Estimates, from a fitted model

For each compound: ML-estimated average atomic volume [Å³ per atom]; ML-estimated Debye θ [K]; ML-estimated bulk modulus [GPa]
intermetallic Bi12Os4Sr is 26.8, 161, 77
Rb2CrH2SeCl5 is 24.2, 180, 16.8
Zr5ReH5BrNO4 is 12.28, 372, 102
NaZnCS3F is 20.1, 253, 24.4
Ti0.02Cu1.83BFe0.77V0.38O5 is 10.63, 439, 121
CoC4Cl2F9 is 15.07, 215, 11.5
CoB2Pb2O6 is 12.32, 321, 86
calcium scandium dysprosium oxide (CaScDyO4) (Pnma, No. 62) is 12.95, 511, 141
intermetallic ZrBiSc2 (Fm-3m, No. 225) is 23.6, 246, 73
NaRh3Ge2O8F2 is 11.29, 419, 130
CeH2SO6 is 11.87, 330, 47.8
intermetallic CeAuIn2 is 24.0, 195, 76
cesium titanium copper selenide (Cs5Ti6CuSe27) is 28.8, 164, 19.7
tantalum lead bromide (Ta6PbBr14) is 27.1, 141, 27.1
sodium thulium hydride (NaTmH4) is 11.36, 391, 41.1
intermetallic Cr2VAl is 13.13, 565, 148
cesium lithium lanthanum fluoride (Cs2LiLaF6) is 18.13, 240, 35.4
KCoBP2O8 is 12.24, 481, 56
Cs2ZnC4N4 is 24.7, 136, 15.4
YH3NiSeO7 is 10.64, 410, 72
In2AgBr3 is 29.7, 130, 21.3
LiAl5H2S9 is 19.72, 332, 29.8
Dy2Bi2Ti3S12 is 21.7, 268, 53
PbZnNi0.75Fe0.25O9P2 is 12.02, 395, 94
samarium chromium copper oxide (SmCr2CuO8) is 13.83, 360, 82
H10Cu17OF2 is 9.92, 312, 77
Li2BHO3 is 8.86, 538, 39.2
Sc2C6Mo2ClF (P21, No. 4) is 13.28, 439, 102
Sr3Li2Ta8CdO25 is 12.55, 410, 138
lanthanum zinc manganese oxide (LaZn3Mn4O12) is 10.24, 552, 199
calcium strontium vanadium oxide (Ca0.88Sr2.12V2O8) is 13.91, 410, 80
FeAl(NdO3)2 is 11.29, 526, 190